# A fitted model's guesses for possibly hypothetical materials

monoclinic intermetallic La<sub>5</sub>Ga<sub>2</sub> (C2/c, no. 15), (111) surface plane / ML-r2SCAN meta-GGA / workfunction 2.74 eV